U3NiC5 [Cc, #9] by ML-r2SCAN+rVV10 → estimated band gap 0.0 eV
TlHg3Cd3NpAs3Se12 [R3, #146] by ML-r2SCAN+rVV10 → bulk modulus 27 GPa
AlGaSb (68.75% Al)–GaAsSb (62.5% Sb) heterointerface on InP(001) by ML-HSE06 + SOC (remark: this method failed a lab check) → electron barrier from the first layer into the second -0.3 eV
Pm-3m KMgF3(110) on Pm-3m Ca3SnO(100) by ML-r2SCAN+rVV10 (remark: this method failed a lab check) → work of separation 0.8 J/m²